In place of calculations or measurements, all entries below give a machine-learned model's estimate of what the named method would yield. Some random noise has been added.

If you need the E$_{bind}$ (positive if bound) for neutral pair from neutral constituents for a lithium interstitial defect adjacent to a native oxygen interstitial in MgO (Fm-3m, no. 225), ML-HSE06 hybrid DFT gives about 4.09 eV.
The predicted binding energy (positive if they attract) (between neutral defects) for Ta on Ge's site next to interstitial vanadium in rutile GeO2 (P42/mnm), using ML-HSE06 hybrid DFT, is 0.0 eV.
For the complex binding energy (> 0 is attractive) for neutral defects of a bismuth atom occupying a tungsten lattice site adjacent to an indium atom occupying a tungsten lattice site in tungstenite (WS$_{2}$) (P6$_{3}$/mmc, No. 194), ML-HSE06 hybrid DFT yields about 0.4 eV.
ML-HSE06 hybrid DFT complex binding energy (neutral defects, positive if bound) for an O-for-S substitution next to Ni at an interstitial site in cubic ZnS: 1.1 eV.
Modelling Sn on Ti's site next to interstitial Pt in rutile TiO2 (P42/mnm) with ML-HSE06 hybrid DFT, one finds that the binding energy (positive if they attract) (between neutral defects) is about 0.3 eV.
The value we adopt for the ML-HSE06 hybrid DFT binding energy (positive if they attract) (between neutral defects) of F on O's site next to Ge on Hf's site in HfZrO4 (Pc, an ordered alloy) is about 0.9 eV.
The ML-HSE06 hybrid DFT value of the complex binding energy for neutral pair from neutral constituents (energy released on pairing) for a beryllium vacancy neighboring scandium at the beryllium position in wurtzite beryllium monoxide (P6$_3$mc) is about 7.04 eV.
The ML-HSE06 hybrid DFT data give the binding energy (positive if they attract) (between neutral defects) for the V$_\text{O}$-Sb$_\text{O}$ complex in rutile germanium dioxide as 1.3 eV.
The ML-HSE06 hybrid DFT data give the pairing energy (positive if bound) for neutral defects for the silver-silver pair (Ag_i–Ag_i) in sinoite (disilicon dinitride oxide) as 0.7 eV.
The ML-HSE06 hybrid DFT prediction for the E_bind for neutral pair from neutral constituents (energy cost of separating the pair) of a complex of Na at an interstitial site and a Pt-on-B substitution in cubic BAs (F4̄3m) is about 0.9 eV.
Next is the Ga vacancy complexed with a substitutional Ca impurity at the In site in CuAu-type In0.5Ga0.5As (atomically ordered alloy), where ML-HSE06 hybrid DFT puts the binding energy of the complex (neutral defects, isolated defects minus complex) at 0.9 eV.
The value we adopt for the ML-HSE06 hybrid DFT pair binding energy for neutral defects (> 0 is attractive) of a complex of copper at an interstitial site and sulfur at an interstitial site (Cu$_{i}$–S$_{i}$) in alpha-aluminium oxide (R-3c) is 4.6 eV.
If you need the binding energy of the complex (neutral pair from neutral constituents, positive means attraction) for S on O's site next to interstitial Nb in wurtzite BeO (P63mc), ML-HSE06 hybrid DFT gives 0.5 eV.
